Compound  Symmetry  Theory  Remark  Result
LaInAu2  P4_2mc, no. 105  ML-DFT-r2SCAN  -  plasma frequency 4.41 eV
melt-quenched amorphous SiBOxNy (Si:B = 80:20, O:N = 51:49)  -  ML-r²SCAN with HSE06's shift  a learned potential made the glass; this method failed a lab check  estimated Tauc gap 5.07 eV